# Properties predicted by machine learning for known or invented materials (not simulated directly)

When trigonal Cr₂Ga₉NiO₉ in P3̄m1 is calculated with ML-DFT (r2SCAN), the shear modulus G is 62 GPa.
We ran ML-DFT (r2SCAN) on a single Bi ↔ Te site swap in rhombohedral Bi₄Te₃ in R3̄m (charge: 0) and found that its formation energy of a close antisite pair is 0.02 eV.
We ran ML-DFT (r2SCAN) on a (111)-oriented surface of cubic LaHfPd₆ in Fm3̄m and found that its WF is 3.94 eV.
When a-La₁₆.₅Ga₁₅.₂Y₁₁.₇O₃₉.₆N₁₇ is calculated with an ML model of a learned potential, the density is 5.30 g/cc.
We ran an ML model of a learned potential on amorphous Sb15Ge7Te57Se21 and found that its density is 5.48 g/cc.
When amorphous Al44Y31Si20Ti5 oxide is calculated with ML-DFT (r2SCAN) (remark: a learned potential made the glass), the estimated bandgap with tail states is 3.61 eV.
We ran ML-GW (G0W0 from HSE06) on tetragonal BeCdGe₂As₄ in I4̄2m and found that its estimated bandgap energy is 0.31 eV.
We ran ML-r2SCAN+rVV10 on R-3m B13C2(0001) on Pm-3m Pd3Sn(111) (remark: this method failed a lab check) and found that its work per unit area to separate the interface into two free surfaces is 3.59 J/m².